RuTbB2 (Pnma) was studied in ML-DFT-r2SCAN (remark: without LO-TO splitting), where its top optical phonon equals 793 cm-1.
Within ML-RPBE, the (100) surface of La2Co (C2/m) is found to have an adsorption energy of COOH by RPBE of -1.93 eV.
Within ML-DFT-r2SCAN, amorphous Al63Si37 oxynitride with 14% N (remark: a learned potential made the glass) is found to have a formation energy of -2.74 eV/atom.
SiAs glass (atomic ratio Si:As = 61:39) was studied in ML-DFT-HSE06 (remark: a learned potential made the glass), where its estimated gap without tail states equals 2.01 eV.
Zn2SrF6 (P-31m) was studied in ML-DFT-HSE06, where its electronic permittivity equals 2.09.
a crystalline Nb3W/amorphous Al2O3 gate stack, with 4.5 O/nm² at the interface was studied in ML-DFT-r2SCAN (remark: a learned potential made the glass), where its unrelaxed work of separation equals 2.31 J/m².
Within ML-DFT-r2SCAN, WH glass (atomic ratio W:H = 91:9, mass density 2.281 g cm⁻³) (remark: a learned potential made the glass) is found to have a static dielectric constant of 16.8.
Within ML-DFT-r2SCAN, ordered BaZr0.5Ti0.5B2O6 (R-3) is found to have an electronic permittivity by r2SCAN of 3.54.
Hf–Sc–Ta–O glass (13.4 at.% Hf, 10.7 at.% Sc, 9.4 at.% Ta and 66.4 at.% O) was studied in ML-r²SCAN with HSE06's shift (remark: a learned potential made the glass; this method failed a lab check), where its estimated Tauc gap equals 4.99 eV.
Within ML-r²SCAN+rVV10, ThIn31Se16S32(001) (Cm) is found to have a surface energy of 0.46 J/m2.
The (211) facet of RbTaO3 (rubidium tantalate) (Pm-3m) was studied in ML-r²SCAN+rVV10, where its ionization energy equals 6.14 eV.
SbTeS glass (atomic ratio Sb:Te:S = 48:21:31) was studied in ML-r²SCAN with HSE06's shift (remark: a learned potential made the glass; this method failed a lab check), where its estimated Tauc gap equals 0.79 eV.